Machine-learning estimates, not calculations

crystal; method; remark; W_sep [J m-2]
film of hexagonal WC (10-11) on orthorhombic CsO (010); ML-predicted r²SCAN+rVV10; this method failed a lab check: work of separation; 2.35
I4/mmm VNi3(001) on R-3m BaTiF6(11-20); ML-predicted r²SCAN+rVV10; this method failed a lab check: work of separation; 0.97
Ta (110)/β-gallia-type Ga2O3 (100); ML-predicted r²SCAN+rVV10; this method failed a lab check: a work of adhesion's change between two substrates; 2.09
film of cubic TaC (100) on rhombohedral Sr2NBr (10-11); ML-predicted r²SCAN+rVV10; this method failed a lab check: work of separation; 0.64
film of α2-Ti3Al (0001) on orthorhombic Cu3Sn (100); ML-predicted r²SCAN+rVV10; -; 3.55
film of cubic KCl (100) on tetragonal Cu2HgSiTe4 (110); ML-predicted r²SCAN+rVV10; -; 0.27
film of hexagonal Mg (0001) on rhombohedral RbDyS2 (0001); ML-predicted r²SCAN+rVV10; this method failed a lab check: work of separation; 0.19
film of tetragonal TiGa3 (112) on orthorhombic Pd7Se4 (100); ML-predicted r²SCAN+rVV10; -; 2.7
P4/mmm TiAl(001) on I-4 ZnGa2Se4(100); ML-predicted r²SCAN+rVV10; this method failed a lab check: work of separation; 2.48
film of monoclinic BaBiO3 (10-1) on cubic PbSe (110); ML-predicted r²SCAN+rVV10; -; 0.83
NiAl (110)/PdSi (111); ML-predicted r²SCAN+rVV10; this method has passed no lab check, and failed one on pairs that react; 2.49
Cmc21 Bi2SiO5(100) on C2/c BiO2(100); ML-predicted r²SCAN+rVV10; -; 1.07
film of γ-Li3PO4 (101) on hexagonal InGaO3 (11-20); ML-predicted r²SCAN+rVV10; -; 1.09
Pmn21 WTe2(001) on P63/mmc InSe(0001); ML-predicted r²SCAN+rVV10; this method failed a lab check: work of separation; 0.26
film of cubic FeNi3 (111) on CsCl-type NdZn (100); ML-predicted r²SCAN+rVV10; -; 3.26
film of cubic NbC (100) on rhombohedral NaRhO2 (0001); ML-predicted r²SCAN+rVV10; this method failed a lab check: work of separation; 0.7